Estimated by a model fitted to DFT

hexagonal La$_2$O$_3$, vanadium diffusing interstitially, q=0
functional: ML-predicted r2SCAN meta-GGA
migration barrier: 1.29 eV